Q: What does ML-r2SCAN give for CuTc on amorphous HfO2 (remark: a learned potential made the glass)?
A: The rigid work of separation is 1.6 J/m2.

Task: estimate the ML-r2SCAN result for a-SiO<sub>2</sub> covered by AuSi (remark: a learned potential made the glass).
Answer: rigid work of separation 0.5 J/m2

Task: estimate the ML-r2SCAN result for a-Al<sub>2</sub>O<sub>3</sub> covered by Lu<sub>3</sub>Ca (remark: a learned potential made the glass).
Answer: rigid work of separation 3.7 J/m2

Task: estimate the ML-r2SCAN result for a-HfO<sub>2</sub> covered by Y<sub>3</sub>Ta (remark: a learned potential made the glass).
Answer: rigid work of separation 3.8 J/m2

Task: estimate the ML-r2SCAN result for a-SiO<sub>2</sub> covered by In<sub>3</sub>Sn (remark: a learned potential made the glass).
Answer: rigid work of separation 0.1 J/m2

Task: estimate the ML-r2SCAN result for a-ZrO<sub>2</sub> covered by IrV, interfacial oxygen 2 nm⁻² (remark: a learned potential made the glass).
Answer: rigid work of separation 3.6 J/m2

Q: What does ML-r2SCAN give for Hf3Os on amorphous SiO2 (remark: a learned potential made the glass)?
A: The rigid work of separation is 2.9 J/m2.

Q: What does ML-r2SCAN give for a-HfSiO<sub>4</sub> covered by crystalline CdC (remark: a learned potential made the glass)?
A: The rigid work of separation is 0.8 J/m2.